# Learned estimates of DFT results for materials that may not exist (not simulated directly)

- Zn3TeS2 [Cc], S on Zn's site: ML-HSE06 (remark: further charges may be stable) acceptor ionization energy (0/-1) 1.42 eV
- silver indium gallium selenide (Ag3In2GaSe6) [C2]: ML-r²SCAN+rVV10 valence-band hole effective mass 0.68 m_0
- nickel palladium fluoride (NiPdF6) [R-3], (01-12) facet: ML-r²SCAN+U ionization potential 9.29 eV
- GeRuAl5 [P4/mmm]: ML-r2SCAN plasma frequency 5.64 eV